Estimates, from a fitted model

Columns: ML-estimated lattice constant a [Å]; ML-estimated bulk modulus [GPa]; ML-estimated melting point [K]
Ce0.8Y0.2Mn2.99Zn15.24In3.77 [Fd-3m, No. 227] 11.4 80 1047
Cs0.9Ag0.1SbF6 [R-3, No. 148] 9.5 11.1 614
YTl2Rh2 intermetallic [P4/nmm, No. 129] 5.03 104 1389
ZrP1.77S0.23 [P4/nmm] 4.38 140 1778
GdIn2BrO4 [P4/mmm] 4.39 93 1829
BaBiPd intermetallic [P6_3/mmc, No. 194] 4.72 49.4 1237
cesium nickel oxide (Cs2NiO2) [I4/mmm, No. 139] 4.54 23.1 1042
Ho2SiIr2 [P4/mbm, No. 127] 8.0 145 2024